ML estimates for known or invented materials (not simulated directly)

ML-r2SCAN+rVV10 gives the (0 0 1) surface of Na3La2YSe6 (C2/m, no. 12) (from the bulk band edges) a valence band maximum below the vacuum level of 4.0 eV.
ML-HSE06 gives the (0 1 1) surface of CaCdSiS4 (Ama2, no. 40) (from the bulk band edges) a valence band maximum below the vacuum level of 6.9 eV.
ML-HSE06 predicts that the (0001) surface of CsLaS2 (R-3m, no. 166) (from the bulk band edges) has a valence band maximum below the vacuum level of 2.6 eV.
ML-r2SCAN gives the (1 1 0) surface of ferroelectric orthorhombic hafnium(IV) oxide (from the bulk band edges) a valence band maximum below the vacuum level of 6.3 eV.
ML-HSE06 predicts that the (001) surface of Ba5B4O10Br2 (C2/c) (from the bulk band edges) has a valence band maximum below the vacuum level of 6.0 eV.
ML-r2SCAN+rVV10 predicts that the (0 1 0) surface of LiSiPS (Pca2_1, no. 29) (from the bulk band edges) has a valence band maximum below the vacuum level of 5.4 eV.
ML-HSE06 gives the (1 2 0) surface of SrAc2Al2O7 (P2_12_12_1, no. 19) (from the bulk band edges) a valence band maximum below the vacuum level of 6.3 eV.
ML-r2SCAN+U gives the (11-21) surface of SrMnO2 (P6322) (from the bulk band edges) a valence band maximum below the vacuum level of 3.7 eV.
ML-r2SCAN+rVV10 gives the (102) surface of MgIn2Te4 (I-42m) (from the bulk band edges) a valence band maximum below the vacuum level of 5.7 eV.
ML-r2SCAN+rVV10 gives the (1 1 2) surface of RbCuThS3 (Cmcm, no. 63) (from the bulk band edges) a valence band maximum below the vacuum level of 4.9 eV.
ML-HSE06 predicts that the (1 1 0) surface of CuNiO2 (C2/m, no. 12) (from the bulk band edges) has a valence band maximum below the vacuum level of 6.2 eV.
ML-HSE06 predicts that the (1 0 2) surface of silver iron disulfide (AgFeS2) (I-42d, no. 122) (from the bulk band edges) has a valence band maximum below the vacuum level of 6.9 eV.